Estimates, from a fitted model

For each compound: ML-estimated χ [eV]; ML-estimated fundamental band gap [electron volts]; ML-estimated fusion temperature [kelvins]
Ir0.67Se1.88S0.12, 4.6, 0.80, 1335
RbPtCl3, 4.1, 2.25, 702
Ag2BaSe4Ti, 4.1, 1.36, 1162
BC0.04N0.96, 2.0, 5.73, 1907
AgH, 3.4, 2.02, 696
Te6OsSe20Sn3, 4.9, 0.99, 733
Y2Se3, 3.4, 2.22, 1883